All values below are estimates from a machine-learned model of what the named method would give, not calculations or measurements. Some random noise has been added.

For the Sn(100)/CaF2(111) (fluorite structure) junction incorporating 3.5e14 atoms/cm² of S (remark: this method failed a lab check: a work of adhesion's change between two substrates), we find the surrogate r2SCAN+rVV10 relaxed interfacial work of separation to be 0.3 J/m².
Note that the surrogate r2SCAN+rVV10 relaxed adhesion energy (work per area to split the interface, minimized over which surface keeps the impurity) for the W(110)-on-rock salt-type HfC(001) interface carrying 0.50 ML of S (remark: this method has passed no lab check, and failed one on pairs that react) is 1.1 J/m².
For Zn(0001) in contact with C-ended WC(0001) (tungsten carbide structure) across an interface containing B impurities at 5.9e14 cm⁻² (remark: not checked against measurements), the surrogate r2SCAN relaxed separation work (lower of the values for leaving the impurity on the film or on the substrate) is 1.18 J/m².
Next is Cd(0001)/Al-ended 211 MAX-type Ti2AlN(0001) with 11.2 atoms of B per square nanometre between film and substrate (remark: not checked against measurements), where surrogate r2SCAN puts the work of adhesion (energy per area to part the interface into relaxed surfaces, leaving the impurity where the energy is lower) at 0.5 J/m².
For the Ga(010)-on-W2C(111) (ζ-Fe2N structure) interface carrying 6.8e14 atoms/cm² of S (remark: this method has passed no lab check, and failed one on pairs that react), surrogate r2SCAN+rVV10 gives the work of separation (relaxed separated slabs minus the joined interface, per unit area, with the impurity on its preferred side) as about 1.3 J/m².
Going by surrogate r2SCAN, the relaxed interfacial work of separation for Al(111) deposited over H at an areal density of 10.7 nm^-2 on MgB-ended MgB2(10-14) (aluminium diboride structure) (remark: not checked against measurements) should be 0.9 J/m².
Using surrogate r2SCAN+rVV10, we find that the work of separation (relaxed separated slabs minus the joined interface, per unit area, with the impurity on its preferred side) for the Sb(0001)/MnP-type NiGe(011) interface after the addition of a sheet density of 1.3e15 Cr atoms per cm² (remark: this method has passed no lab check, and failed one on pairs that react) is about 1.7 J/m2.
Property: relaxed separation work (lower of the values for leaving the impurity on the film or on the substrate); system: an overlayer of Mo(110) on HfO2(101) (tetragonal zirconia structure) with Al impurities at 5.9e14 cm⁻² at the buried interface (remark: this method failed a lab check: a work of adhesion's change between two substrates); surrogate r2SCAN+rVV10 value: 1.43 J/m².
What does surrogate r2SCAN+rVV10 give for the relaxed adhesion energy (work per area to split the interface, minimized over which surface keeps the impurity) of corundum-type In2O3(0001) covered first with Cr at an areal density of 5.7 nm^-2 and then with Pt(001) (remark: this method failed a lab check: a work of adhesion's change between two substrates)? 3.13 J/m².
We consider CuZn(110)/C40-type TaSi2(11-21) with C at 6.9 atoms per nm² between film and substrate (remark: not checked against measurements), for which the surrogate r2SCAN relaxed separation energy per unit area is 2.0 J/m2.
Our surrogate r2SCAN+rVV10 estimate of the work of separation after relaxation for a layer of CuZn(110) on a substrate of A-type sesquioxide-type La2O3(0001) with O at 9.6 atoms per nm² sandwiched between them (remark: this method failed a lab check: a work of adhesion's change between two substrates) is 1.0 J/m².
The surrogate r2SCAN data give the interfacial work of separation (both surfaces relaxed, impurity retained by the one that binds it more strongly) for an interface holding 8.2 H atoms per square nanometre between TiN(001) and N-ended TaN(10-12) (tungsten carbide structure) (remark: not checked against measurements) as 0.9 J/m².
For the interface between Au(001) and Si-ended FeSi-type CoSi(111) containing O impurities at 1.1e15 cm⁻² (remark: this method has passed no lab check, and failed one on pairs that react), the surrogate r2SCAN+rVV10 relaxed film-substrate work of separation is about 0.7 J/m².
System: a film of Sb(0001) on RuB2(110) (ruthenium diboride structure) with 3.8 atoms/nm² of S at the interface (remark: not checked against measurements); functional: surrogate r2SCAN; work of separation (relaxed separated slabs minus the joined interface, per unit area, with the impurity on its preferred side): 0.1 J/m².
Within the surrogate r2SCAN approximation, the interfacial work of separation (both surfaces relaxed, impurity retained by the one that binds it more strongly) for Ir(001) bonded to antifluorite-type Na2O(111) with 13.5 atoms/nm² of Cr in between (remark: not checked against measurements) takes the value about 1.60 J/m2.
Note that the surrogate r2SCAN work of separation after relaxation for the Co(0001)/Ti-ended PbTiO3(100) (tetragonal perovskite structure) boundary decorated with 9.2e14 C atoms per square centimetre (remark: not checked against measurements) is about 1.2 J/m².
